Q: What does ML-DFT-r2SCAN give for Ti₃Sn deposited on a-ZrO₂ (remark: a learned potential made the glass; this method failed a lab check)?
A: The effective work function is 3.8 eV.

Q: What does ML-DFT-r2SCAN give for MoAu deposited on a-HfO₂ (remark: a learned potential made the glass; this method failed a lab check)?
A: The effective work function is 4.4 eV.